ML estimates for materials that may not exist (not first-principles results):

Formula; Space group; Theory; Remark; Predicted E_g [eV]
C20H34Mg4Se4S2; P-1, No. 2; ML-HSE; -; 3.97
Cs2LiSnBr5; Cmc21; ML-HSE; -; 3.21
Br3FrMg; P6_3/mmc, No. 194; ML-HSE; -; 5.23
FeSnW; F-43m, No. 216; ML-HSE; -; 0.77
YLa3N4; P-3c1; ML-HSE; -; 0.92
GeK4Pb9Pd2S24; P4/n, No. 85; ML-HSE; -; 1.72
Co2N2Nb; C2/m, No. 12; ML-HSE; -; 0.00
Mg2O3Sr; C2/c, No. 15; ML-HSEsol; -; 5.16
Li7O45Pa7Pm2Pu7; Pc, No. 7; ML-HSE; 4f levels left out; 2.04
MgS2Zr; P6_3/mmc, No. 194; ML-G0W0 with spin-orbit coupling; -; 0.86
Co3FrO6; C2/m, No. 12; ML-HSE; -; 2.65
Ta2Zr; Cmcm, No. 63; ML-HSE; -; 0.00
P2S6Si2; Amm2, No. 38; ML-HSE; -; 2.69
BaMgZn2F8; P-1; ML-GW (G0W0@r2SCAN); -; 9.21
BrKO47Ru11; P1, No. 1; ML-HSE; -; 1.94
Y6Fe2Pd14Au3; I4/mcm; ML-HSE; -; 0.00
YRhN2; R-3m; ML-QSGW; -; 1.99
BaCd3Pd8S16Sn4; C2, No. 5; ML-HSE; -; 0.38
Cl4DyTl; Cmc2_1, No. 36; ML-G0W0 with spin-orbit coupling; 4f levels left out; 6.20
Cu(OH)Cl; P21/c; ML-HSE; -; 3.27
MgB2H8; C2; ML-HSE; -; 6.86
Rb3In3ZrO8; R-3m; ML-HSE; -; 4.01
Ba3LaMn4O12; Pmm2; ML-HSE; -; 0.38
C9H8N2O6; P-1, No. 2; ML-HSE; -; 3.61
KSrIrWO6; F-43m; ML-HSE; -; 2.35
AsCsMg; P4/nmm, No. 129; ML-GW (G0W0@r2SCAN); -; 2.27
Fe3NbV2(PF4)6; R3; ML-HSE; -; 1.75
Bi5NO12Si3; P2_1/m, No. 11; ML-HSE; -; 3.77
BiLuNbO8Ta; P2_1/c, No. 14; ML-DD-RSH-CAM with spin-orbit coupling; -; 4.75
CuMoSbO6; P42nm; ML-HSE; -; 1.54
Hf16N5O2P2Ra6; R-3, No. 148; ML-HSE; -; 0.00
BaO3PtSr; C2/m, No. 12; ML-HSE; -; 1.99